# Neural-network predictions (not simulated directly)

| Formula | Space group | Theory | Resistivity–mean free path product (ρλ) [×10⁻¹⁶ Ω m²] |
|---|---|---|---|
| CaTiSe3 | C2221 | ML-r2SCAN+rVV10 | 346 |
| SbGa2Te4 | P-42m | ML-r2SCAN+rVV10 | 36.4 |
| SrCa3GeSn3 | Pmm2 | ML-DFT-r2SCAN | 34.3 |
| Ho3PS2 | Immm | ML-r2SCAN+rVV10 | 14.4 |
| ScMg6Si2 | P4/mmm | ML-DFT-r2SCAN | 18.7 |
| Ba3Sr4Ca3La6 | Immm | ML-DFT-r2SCAN | 61.6 |
| W3CoP3 | Cmcm | ML-DFT-r2SCAN | 21.9 |
| ScMgNi2Ge2 | P-3m1 | ML-DFT-r2SCAN | 11.4 |
| Nb6Al5Cu3Ni2W4 | I4/mmm | ML-DFT-r2SCAN | 23.4 |
| Mg3W2Ga18 | Fd-3m | ML-DFT-r2SCAN | 32.3 |
| TiPd9Si2 | P4/mmm | ML-DFT-r2SCAN | 30.7 |
| La5Cu2Pt2 | Cmce | ML-DFT-r2SCAN | 25.8 |
| ThScZnP3 | Fmmm | ML-DFT-r2SCAN | 146 |
| Y2Ir2Ge2C | C2/m | ML-DFT-r2SCAN | 19.3 |
| Ga6Rh5Ag | I41/a | ML-DFT-r2SCAN | 16.0 |
| Y4Al5ZnIr6Rh | P4/mmm | ML-DFT-r2SCAN | 21.2 |
| NiRu4Al5 | P4/mmm | ML-DFT-r2SCAN | 8.2 |
| Ba2Sc2Bi2As | I4/mmm | ML-r2SCAN+rVV10 | 33.5 |
| Nb3Ir30Rh25W2 | R3m | ML-DFT-r2SCAN | 8.3 |
| Ba4InAg | P4/mmm | ML-DFT-r2SCAN | 34.5 |
| Au6Co5 | C2/m | ML-DFT-r2SCAN | 14.0 |
| Mn3ZnCd2Au8 | I-4m2 | ML-DFT-r2SCAN | 14.9 |
| Zr2RhAl3 | P63/mmc | ML-DFT-r2SCAN | 18.2 |
| Mn4Al3 | I4/mmm | ML-DFT-r2SCAN | 14.9 |
| Mn2Ni3As | R-3m | ML-DFT-r2SCAN | 15.0 |
| Ni2ZnGe3 | P-4m2 | ML-DFT-r2SCAN | 10.5 |
| Mn5Si3 | Pbam | ML-DFT-r2SCAN | 22.9 |
| Ta5Fe4Ge4 | I4/m | ML-DFT-r2SCAN | 29.7 |
| NbV3W2 | P4/mmm | ML-DFT-r2SCAN | 6.06 |
| Sc2VC2 | C2/c | ML-DFT-r2SCAN | 22.3 |
| Ba6La4Al2In3Ga | Cm | ML-DFT-r2SCAN | 78 |
| Mg3RhIn3Si2 | P-1 | ML-DFT-r2SCAN | 18.7 |